{"compound": "C5H16N2O11S2U", "space_group": "P-1", "method": "ML-r2SCAN+rVV10", "hole mass [m_e]": 14.7}